Calculated results with some random noise added

{"formula": "monoclinic HfO2", "case": "O vacancy", "xc": "approximate HSE06", "CBM-referenced depth of ε(0/-1) [eV]": 0.39}
{"formula": "Hf0.5Zr0.5O2 in hafnia's polar orthorhombic form, with Hf and Zr in alternate (001) planes", "case": "single O vacancy directly beside Y at a site normally held by Zr", "xc": "approximate HSE06", "binding energy (Fermi level at the conduction band's bottom) [eV]": -0.5}